According to ML-r2SCAN+rVV10, Al(100) on top of Cu$_2$ZnGeTe$_4$(001) (remark: this method failed a lab check) has a work of separation of 1.21 J/m².

According to ML-r2SCAN+rVV10, BeSnN$_2$ (Pna2$_1$) has a mean lattice thermal conductivity with one isotope of each element at 300 K by the Boltzmann equation in r2SCAN of 24.8 W/(m K).

According to ML-HSE06 + SOC, the junction between Al$_{0.0625}$Ga$_{0.9375}$As$_{0.0625}$Sb$_{0.9375}$ and HgCdSe (25% Hg) (substrate: GaP(001)) (remark: this method failed a lab check) has an electron barrier from the first layer into the second of -0.73 eV.

At the ML-r²SCAN level, an isolated Ag solute atom in bcc tungsten shows a heat of solution from its element of 2.68 eV.